Within an ML model of the study of a defect (r2SCAN, against HSE06's band edges), an interstitial Ni atom (Ni(i)) in orthorhombic BaCa2O3 [Immm, No. 71] (remark: further charges may be stable) is found to have a defect formation energy at mid-gap under the most favorable growth conditions of 2.9 eV. Within ML-r2SCAN with HSE06 band edges, an interstitial Nb atom (Nb(i)) in hexagonal carborundum [P6_3mc, No. 186] (growth conditions most conducive to defect formation) (remark: further charges may be stable) is found to have a formation energy with the Fermi level at midgap of 7.3 eV. Within ML-r2SCAN+rVV10 with HSE06 band edges, Re on Mo's site in Mo2SeS3 [P3m1] (in the growth that favours it most) (remark: further charges may be stable) is found to have a formation energy with the Fermi level at midgap of 0.5 eV. Within ML-r2SCAN with HSE06 band edges, a Gd interstitial (Gd(i)) in cubic Gd3YO6 [Ia-3, No. 206] (growth conditions most conducive to defect formation) (remark: further charges may be stable) is found to have a formation energy with the Fermi level at midgap of -0.5 eV.